ML estimates (not simulated directly).

| Crystal | Space group | Theory | Shear modulus [GPa] |
|---|---|---|---|
| Ta14Fe2CoB14Ir10 | I4/mcm | ML-r2SCAN | 161 |